Re(0001) on BeO(11−20) (wurtzite structure) by ML-r2SCAN+rVV10 (remark: this method failed a lab check) → work of separation 0.91 J/m²